Surrogate-model predictions

surrogate HSE06 run on rutile GeO2, Ga occupying one Ge site directly beside a single Ga atom replacing Ge finished: stabilization energy of the pair in Ga_Ge(-1) + Ga_Ge(0) → Ga_Ge–Ga_Ge(-1) = 0.23 eV